# Surrogate-model predictions for possibly hypothetical materials (not calculations)

formula  space group  theory  electron-phonon resistivity at 300 K [micro-ohm cm]
MnTa3  P63/mmc, hexagonal  ML-PBEsol + SOC  60
La4Al5TlCdIn5  I4/mmm, tetragonal  ML-r2SCAN meta-GGA  33.6
LaIn5  Cmmm, orthorhombic  ML-r2SCAN meta-GGA  29.3
HfTiAs  P4/ncc, tetragonal  ML-r2SCAN meta-GGA  25.2
Ba8Ag2P  C2/m  ML-PBEsol + SOC  145
ErHfN2  P63/mmc  ML-r2SCAN meta-GGA  24.5
Sc3Si  Pm-3m, cubic  ML-r2SCAN meta-GGA  64
V3W5Cu2  P1, triclinic  ML-r2SCAN meta-GGA  36.9
BaIr4In  F-43m, cubic  ML-PBEsol + SOC  120
Sc17TlSe3S13  Cmme  ML-r2SCAN meta-GGA  65
Sc2Co6Bi6IrPd24  P-3m1, trigonal  ML-r2SCAN meta-GGA  37.7
LiB22N22  P-1  ML-r2SCAN meta-GGA  21.9
ZnSc6N4  I4/mmm, tetragonal  ML-r2SCAN meta-GGA  28.2
Th2MgPd2  P4/mbm, tetragonal  ML-r2SCAN meta-GGA  47
Lu12NiPtN8  I4/mmm, tetragonal  ML-r2SCAN meta-GGA  26.7
CoP2Pd  Pnma  ML-r2SCAN meta-GGA  40.0
Au4Co3  I4/mmm, tetragonal  ML-r2SCAN meta-GGA  7.8
Mg2Al  I4/mcm  ML-PBEsol + SOC  8.8
Hf6Th4Zn9Cu6Ni6  Cm, monoclinic  ML-r2SCAN meta-GGA  82
ordered Ba0.5Sr0.5Zn  P42/mnm, tetragonal  ML-r2SCAN meta-GGA  60
Mn3Re7Te3IrRh3  P3m1, trigonal  ML-DFT (PBEsol)  103
Hf2BN  Cmcm  ML-r2SCAN meta-GGA  27.5
MgAu  P4/mmm, tetragonal  ML-PBEsol + SOC  5.7
MoSi  I41/amd, tetragonal  ML-r2SCAN meta-GGA  24.5
Li3Fe3Ni13P7  P-4  ML-r2SCAN meta-GGA  81
Ni4CaSi3  Pm, monoclinic  ML-DFT (PBEsol)  18.1
Ca4Co5Ni5C6  R-3  ML-r2SCAN meta-GGA  60
SrIr4Ge4  P4/mmm, tetragonal  ML-r2SCAN meta-GGA  32.4
Ca3Sn7  Cmmm, orthorhombic  ML-r2SCAN meta-GGA  43.5
YHfC2  P-3m1, trigonal  ML-DFT (PBEsol)  17.4
SnRuGe  I4/mmm  ML-PBEsol + SOC  29.1
Ca8In2Si  Immm, orthorhombic  ML-DFT (PBEsol)  68